Estimated by a model fitted to DFT

compound, theory, remark, result
P6₃/mmc Re(101̄1) deposited on Fm3̄m MgS(100), ML-predicted r²SCAN+rVV10, this method failed a lab check: work of separation, separation work 1.44 J m⁻²
Pm3̄m YMg(111) deposited on Pnma ZrPtGe(100), ML-predicted r²SCAN+rVV10, -, separation work 2.97 J m⁻²
I4/mcm Mo5Si3(110) on Fm-3m Al(110), ML-predicted r²SCAN+rVV10, -, separation work 3.25 J m⁻²
Pm3̄m CoAl(111) deposited on I4/mmm Th₂N₂Te(101), ML-predicted r²SCAN+rVV10, this method failed a lab check: work of separation, separation work 2.08 J m⁻²
Ru(0001) on BaO(110) (rock salt structure), ML-predicted r²SCAN+rVV10, this method failed a lab check: a work of adhesion's change between two substrates, ideal work of separation (W_sep) 1.25 J m⁻²
C2/m Sr₂Ru₃O₁₀(100) deposited on P3̄m1 ZrSe₂(0001), ML-predicted r²SCAN+rVV10, this method failed a lab check: work of separation, separation work 0.39 J m⁻²
Pm3̄m HoRh(100) deposited on R3m BaTiO₃(112̄0), ML-predicted r²SCAN+rVV10, this method failed a lab check: work of separation, separation work 2.13 J m⁻²
Pnma InSbS3(001) on Fm-3m LaN(100), ML-predicted r²SCAN+rVV10, -, separation work 0.75 J m⁻²
Fm-3m Pb(110) on Pm-3m MgPd(110), ML-predicted r²SCAN+rVV10, -, separation work 1.57 J m⁻²
film of CuAu(101) on LiTaO₃(101̄0) (lithium niobate type), ML-predicted r²SCAN+rVV10, this method failed a lab check: a work of adhesion's change between two substrates, ideal work of separation (W_sep) 0.79 J m⁻²
P4/mmm MnAl(001) deposited on I4̄ Cu₂ZnGeTe₄(001), ML-predicted r²SCAN+rVV10, this method failed a lab check: work of separation, separation work 2.17 J m⁻²
Pm3̄m Pd₃Sn(100) deposited on P4/mmm MnPt(101), ML-predicted r²SCAN+rVV10, -, separation work 3.5 J m⁻²
Fddd TiSi₂(010) deposited on Fm3̄m HfC(100), ML-predicted r²SCAN+rVV10, -, separation work 2.21 J m⁻²
C2/m Hf₂Te(100) deposited on Pm3̄m NdZn(110), ML-predicted r²SCAN+rVV10, -, separation work 1.91 J m⁻²
R3̄c Al₂O₃(011̄2) deposited on Pm3̄m Sr₃BiN(110), ML-predicted r²SCAN+rVV10, -, separation work 1.51 J m⁻²
Pmmn RuB2(001) on I41md NbAs(001), ML-predicted r²SCAN+rVV10, -, separation work 4.32 J m⁻²
film of Ce(001) on ZrSi(210) (FeB type), ML-predicted r²SCAN+rVV10, "this method has passed no lab check, and failed one on pairs that react", ideal work of separation (W_sep) 2.32 J m⁻²
Pm-3m TbZn(100) on Cmcm InI(010), ML-predicted r²SCAN+rVV10, this method failed a lab check: work of separation, separation work 1.82 J m⁻²
P4/mmm MnPd(101) deposited on I4/mmm TiAl₃(112), ML-predicted r²SCAN+rVV10, -, separation work 3.22 J m⁻²
film of Ir(001) on Na₂O(110) (antifluorite type), ML-predicted r²SCAN+rVV10, this method failed a lab check: a work of adhesion's change between two substrates, ideal work of separation (W_sep) 1.72 J m⁻²
film of Sn(100) on Zr-terminated CaZrO₃(010) (orthorhombic perovskite type), ML-predicted r²SCAN+rVV10, this method failed a lab check: a work of adhesion's change between two substrates, ideal work of separation (W_sep) 0.68 J m⁻²
Fm3̄m Pt(111) deposited on Pnma Sr₂Ge(001), ML-predicted r²SCAN+rVV10, this method failed a lab check: work of separation, separation work 2.86 J m⁻²
Fm3̄m CaS(100) deposited on I4̄2m Cu₂CdSnS₄(001), ML-predicted r²SCAN+rVV10, -, separation work 0.72 J m⁻²
Pb(001) on Si-ended CoSi(111) (FeSi structure), ML-predicted r²SCAN+rVV10, "this method has passed no lab check, and failed one on pairs that react", ideal work of separation (W_sep) 1.89 J m⁻²
P63/mmc NiAs(10-10) on C2/m BaBiO3(111), ML-predicted r²SCAN+rVV10, this method failed a lab check: work of separation, separation work 1.44 J m⁻²
film of Be(0001) on MgF₂(110) (rutile type), ML-predicted r²SCAN+rVV10, this method failed a lab check: a work of adhesion's change between two substrates, ideal work of separation (W_sep) 0.48 J m⁻²
Fd-3m YRh2(110) on Fm-3m VH2(111), ML-predicted r²SCAN+rVV10, -, separation work 2.82 J m⁻²
Nb(110) on Al-ended LiAlO2(101) (γ-LiAlO2 structure), ML-predicted r²SCAN+rVV10, this method failed a lab check: a work of adhesion's change between two substrates, ideal work of separation (W_sep) 2.07 J m⁻²
P6₃/mmc Zr(0001) deposited on P4̄m2 AlInAs₂(112) [zincblende (110)], ML-predicted r²SCAN+rVV10, this method failed a lab check: work of separation, separation work 2.41 J m⁻²
Pm3̄m PrMg(110) deposited on Fd3̄m HfMo₂(110), ML-predicted r²SCAN+rVV10, -, separation work 3.14 J m⁻²
P6₃/mmc Hf(0001) deposited on I4̄2d CuInSe₂(101), ML-predicted r²SCAN+rVV10, this method failed a lab check: work of separation, separation work 2.92 J m⁻²
Sr(001) on BaWO4(001) (scheelite structure), ML-predicted r²SCAN+rVV10, this method failed a lab check: a work of adhesion's change between two substrates, ideal work of separation (W_sep) 0.79 J m⁻²